CoPt2Sn4 [R-3m] was studied in ML-DFT-r2SCAN, where its ωp equals 4.39 eV.
Within ML-DFT-r2SCAN, AuCuGe6Ni2 [I4mm] is found to have an ωp of 5.02 eV.
Within ML-DFT-r2SCAN, Pt5TaZn [P4/mmm] is found to have an ωp of 4.05 eV.
Within ML-DFT-r2SCAN, Nb5Pt2Ti [P-4m2] is found to have an ωp of 2.86 eV.
Within ML-r2SCAN+rVV10, AgBi5NiY5 [P6_3/mcm] is found to have an ωp of 2.19 eV.
Within ML-r2SCAN+U, NiIr2O5 [C2/m] is found to have an ωp of 1.75 eV.
Within ML-DFT-r2SCAN, Ta2Fe3Si [P63/mmc] is found to have an ωp of 2.35 eV.
BaMgAuIn2 [P4/nmm] was studied in ML-DFT-r2SCAN, where its ωp equals 4.47 eV.
Nb16GaIr4 [Cm] was studied in ML-DFT-r2SCAN, where its ωp equals 3.13 eV.
Within ML-DFT-r2SCAN, K4N8Np3Sc [C2/m] is found to have an ωp of 0.60 eV.
Au5CuPr2Sn5 [Pnma] was studied in ML-DFT-r2SCAN, where its ωp equals 3.70 eV.
Within ML-DFT-r2SCAN, AlGe8In9Sr6Zr6 [C2/m] is found to have an ωp of 2.41 eV.
InPdZr [Imma] was studied in ML-DFT-r2SCAN, where its ωp equals 3.67 eV.
Within ML-DFT-r2SCAN, Mg2YPt3Ge4 [P-4m2] is found to have an ωp of 4.65 eV.
Within ML-DFT-r2SCAN, Al5CuNi6 [Immm] is found to have an ωp of 6.02 eV.
Ni2Pt4TaY [Immm] was studied in ML-DFT-r2SCAN, where its ωp equals 3.25 eV.
AuGaIrNi [Pmm2] was studied in ML-DFT-r2SCAN, where its ωp equals 4.47 eV.
Within ML-DFT-r2SCAN, Ag5Hf3 [P4/mmm] is found to have an ωp of 3.48 eV.
MgPdGa5 [P4/mmm] was studied in ML-DFT-r2SCAN, where its ωp equals 7.28 eV.
Within ML-DFT-r2SCAN, Al9Dy2Ga4Ge2Mg4 [C222] is found to have an ωp of 4.19 eV.
Within ML-DFT-r2SCAN, AlNiZn2 [P4/mmm] is found to have an ωp of 7.08 eV.
Ag4Hf2InPd6Sc5 [P4/mmm] was studied in ML-DFT-r2SCAN, where its ωp equals 4.17 eV.
Within ML-DFT-r2SCAN, Cu2LaZr2 [P4/mbm] is found to have an ωp of 2.81 eV.
B2C10Hf6Sc3 [I-43m] was studied in ML-DFT-r2SCAN, where its ωp equals 2.93 eV.